Throughout this document, values are a machine-learned model's estimates of what the named functional would produce, not calculations or measurements. Some random noise has been added.

For a system consisting of Te at a site normally held by Si at the boundary between SiGe(110) and a film of VNi2Ga (remark: an idealized interface), the surrogate r2SCAN interfacial segregation energy is about -2.3 eV.
When a single Ge atom replacing Si at the interface between Hf5Ge3 and Si(001) (remark: an idealized interface) is treated with surrogate r2SCAN, the dopant segregation energy is -0.1 eV.
For the energy of segregation (dopant at the optimal interface site minus dopant in the semiconductor) of interstitial O in the interfacial region of Ru/Ge(110) (remark: an idealized interface), surrogate r2SCAN yields -0.3 eV.
Entry for one C atom in place of a host Si atom at the interface of Sc (hcp) on Si(001) (remark: an idealized interface): surrogate r2SCAN segregation energy per dopant atom = about -0.8 eV.
In surrogate r2SCAN, the minimum segregation energy (interface minus semiconductor interior, at the most favourable site) associated with Mg at a site normally held by Si at the amorphous Al0.6Hf0.4O1.7/SiGe(001) interface (remark: an idealized interface; a learned potential made the glass) is -1.01 eV.
The table lists the surrogate r2SCAN interface segregation energy (lowest-energy interface site minus semiconductor bulk site) for one Zn atom in place of a host Si atom sitting between the amorphous Zr0.7La0.3O1.85 film and the Si(001) surface (remark: an idealized interface; a learned potential made the glass) as -0.13 eV.
Surrogate r2SCAN | interstitial Au where Ca5Ge3 meets SiGe(110) (remark: an idealized interface) | bulk-to-interface segregation energy | -3.1 eV
Surrogate r2SCAN | the Nb3Ge/Ge(110) heterointerface hosting Si on the Ge sublattice (remark: an idealized interface) | segregation energy (negative when the best interface site is more stable than a site inside the semiconductor) | about -0.43 eV
Using surrogate r2SCAN, we find that the segregation energy (final minus initial energy as the dopant leaves the semiconductor interior for the best interface site) for substitutional Sn at the interface of Ti2Pd on SiGe(001) (remark: an idealized interface) is about -0.31 eV.
Turning to the Al_i defect at the interface of TiCr2 on Si(111) (remark: an idealized interface), the surrogate r2SCAN segregation energy (best interface site versus semiconductor bulk, negative values favour pile-up) amounts to about -1.9 eV.
The short answer is that the surrogate r2SCAN dopant segregation energy for substitutional Sb at the interface of Si(111) with an overlayer of Y2In (relaxed from COD 1539401) (remark: an idealized interface) is -0.8 eV.
